AlGdO₃ (P6₃/mmc) was studied in ML-r2SCAN and HSE06, where its static dielectric constant equals 18.2.